Estimated by a model fitted to DFT

* orthorhombic NiSi(111)/hexagonal Tm(0001): estimated r2SCAN+rVV10 work of separation 3.9 J/m²